These calculated values have been blurred a little, so none is exact

According to approximate HSE06, Sb on Si's site next to a vacancy of Si in diamond cubic Si (Fd-3m) (remark: the host may rearrange around v_Si(-2)) has a complex binding energy for Sb_{Si}• + V_{Si}′′ -> (Sb_{Si}-V_{Si})′ (positive means attraction) of 1.65 eV.
At the approximate r2SCAN level, diffusion of the Ge_{Au}-V_{Au} complex in Au shows a migration barrier in all three dimensions of 0.64 eV.
According to approximate HSE06, the fluorine–niobium complex (Fᵢ–Nb_{Hf}) in baddeleyite-type HfO₂ (remark: Nb_Hf–F_i can rearrange into a lower defect) has a (0/+) donor level above the valence band of 0.97 eV.
At the approximate r2SCAN level, molybdenum hopping between interstitial positions in rutile TiO₂ (+6 charge state) (remark: r2SCAN's barrier changed by +0.97 eV from the smaller supercell to the larger, so it may not be converged in the cell's size) shows a migration energy barrier along the [1 1̄ 0] direction of 0.93 eV.
According to approximate HSE06, the indium–gallium complex (In_{Cd}–Ga_{Cd}) in CdTe has a complex binding energy for Ga_{Cd}• + In_{Cd}• + 2 e⁻ -> (Ga_{Cd}-In_{Cd})× (positive means attraction) of 0.08 eV.
According to approximate HSE06, the nitrogen–lanthanum complex (N_{O}–La_{Zr}) in zircon-type ZrSiO₄ has a (-/0) acceptor level below the conduction band of 4.26 eV.
According to approximate HSE06, the selenium–nitrogen complex (Se_{S}–N_{S}) in 2H-MoS₂ (#194) has a complex binding energy for neutral pair from neutral constituents (positive means attraction) of -0.36 eV.
According to approximate HSE06, the hydrogen–nitrogen complex (Hᵢ–N_{O}) in A-La₂O₃ (remark: N_O–H_i(+5) may not be converged; N_O(+4) may not be converged) has a complex binding energy for N_{O}•••• + Hᵢ• -> (N_{O}-Hᵢ)••••• (positive means attraction) of -0.11 eV.
According to approximate HSE06, the lanthanum–chlorine complex (La_{Al}–Cl_{O}) in sapphire (Al₂O₃) has a (+/2+) double donor level above the valence band of 0.39 eV.
According to approximate HSE06, Se on As's site next to Te on As's site in zinc-blende GaAs (F-43m) has a complex binding energy for p-type limit, EF = Ev (positive means attraction) of -0.48 eV.
At the approximate HSE06 level, the sulfur–gallium complex (S_{O}–Ga_{Si}) in α-quartz SiO₂ shows a complex binding energy for Ga_{Si}′ + S_{O}• -> (Ga_{Si}-S_{O})× (positive means attraction) of 2.17 eV.
At the approximate HSE06 level, Hf on Al's site next to a vacancy of N in wurtzite AlN (P63mc) shows a complex binding energy for n-type limit, EF = Ec (positive means attraction) of 3.59 eV.
At the approximate HSE06 level, Sc on Si's site next to a vacancy of C in 4H-SiC (P63mc) shows a (0/+) donor level above the valence band of 1.73 eV.
At the approximate HSE06 level, the titanium–calcium complex (Ti_{Zr}–Ca_{Zr}) in baddeleyite (ZrO₂) (remark: the host may rearrange around Ca_Zr–Ti_Zr(0); the host may rearrange around Ca_Zr(0)) shows a complex binding energy for neutral pair from neutral constituents (positive means attraction) of 0.97 eV.
According to approximate HSE06, the lithium–lithium complex (Li_{Mg}–Li_{Mg}) in MgO has a complex binding energy for Li_{Mg}× + Li_{Mg}× -> (Li_{Mg}-Li_{Mg})× (positive means attraction) of 0.2 eV.
At the approximate HSE06 level, the zinc–fluorine complex (Zn_{In}–F_{O}) in bixbyite In₂O₃ shows a (0/+) donor level above the valence band of 1.16 eV.
According to approximate HSE06, the fluorine–fluorine complex (Fᵢ–Fᵢ) in GaN (remark: the host may rearrange around F_i–F_i(0); F_i can rearrange into a lower defect) has a complex binding energy for neutral pair from neutral constituents (positive means attraction) of 2.2 eV.
According to approximate HSE06, the hydrogen–vacancy complex (Hᵢ–V_{Sc}) in cubic Sc₂O₃ (#206) (remark: the host may rearrange around v_Sc–H_i(+1)) has a (0/+) donor level above the valence band of 1.54 eV.
At the approximate HSE06 level, the silicon–carbon complex (Si_{B}–C_{B}) in h-BN shows a (-/0) acceptor level above the valence band of 4.6 eV.
At the approximate HSE06 level, O on N's site next to Si on N's site in beta-Si3N4 (P63/m) (remark: some electrons of O_N–Si_N(-4) may be the host's own; O_N–Si_N(-4) may not be converged; the host may rearrange around O_N(-3); some electrons of O_N(-3) may be the host's own) shows a complex binding energy for n-type limit, EF = Ec (positive means attraction) of -0.02 eV.
According to approximate HSE06, the zinc–tin complex (Zn_{In}–Sn_{In}) in InP has a complex binding energy for EF = Ev + Eg/2 (positive means attraction) of 0.08 eV.
According to approximate r2SCAN, gold hopping between interstitial positions in rhombohedral YOF (+1 charge state) has an energy barrier for migration within the (0 0 1) plane of 1.58 eV.
At the approximate r2SCAN level, palladium hopping between interstitial positions in GaSb (neutral) shows a migration barrier in all three dimensions of 0.51 eV.
According to approximate HSE06, the oxygen–vacancy complex (Oᵢ–V_{Si}) in zincblende SiGe (#216) (alloy with ordered site occupancy) (remark: v_Si–O_i(0) can rearrange into a lower defect; v_Si–O_i(-1) can rearrange into a lower defect) has a (-/0) acceptor level below the conduction band of 0.65 eV.
At the approximate HSE06 level, the vacancy–tin complex (V_{Ga}–Sn_{In}) in monoclinic InGaZnO₄ (#10) (alloy with ordered site occupancy) (remark: the host may rearrange around Sn_In–v_Ga(+1)) shows a (-/+) transition level above the valence band of 1.45 eV.
At the approximate HSE06 level, the lanthanum–lanthanum complex (La_{Hf}–La_{Hf}) in monoclinic HfZrO₄ (#7) (alloy with ordered site occupancy) (remark: the host may rearrange around La_Hf–La_Hf(0); La_Hf–La_Hf can rearrange into a lower defect) shows a complex binding energy for La_{Hf}× + La_{Hf}× -> (La_{Hf}-La_{Hf})× (positive means attraction) of 0.22 eV.
According to approximate HSE06, the vacancy–calcium complex (V_{Y}–Ca_{Y}) in cubic Y₂O₃ (remark: Ca_Y–v_Y(-4) may not be converged) has a complex binding energy for Ca_{Y}′ + V_{Y}′′′ -> (Ca_{Y}-V_{Y})′′′′ (positive means attraction) of -1.06 eV.
At the approximate r2SCAN level, aluminum hopping between interstitial positions in zincblende BAs (+1 charge state) (remark: In r2SCAN a form with the displaced host atom further from the guest, or the host further rearranged, lies up to 0.7 eV below the lowest compact form) shows a migration barrier in all three dimensions of 0.79 eV.
At the approximate HSE06 level, B migration by the interstitial mechanism in CaF2 (Fm-3m) (fluorite-type, charge +3) (remark: 1 of the search's elastic bands or relaxations gave no result, which could hide a lower path) shows a migration barrier in all three dimensions of 1.13 eV.
At the approximate HSE06 level, S on O's site in α-quartz GeO2 (P3121) (remark: the host may rearrange around S_O(+2)) shows a (+/2+) double donor level above the valence band of 1.35 eV.
At the approximate r2SCAN level, diffusion of the N_{C}-V_{C} complex in diamond-cubic C (-1 charge state, unpaired electrons: 2) (remark: If the spin changes on the way, to 0 unpaired electrons, the barrier in r2SCAN could be as low as 5.76 eV; If the spin changes on the way, to 0 unpaired electrons, the barrier in HSE06 could be as low as 6.05 eV, or lower if opposite spins part) shows a migration barrier in all three dimensions of 6.32 eV.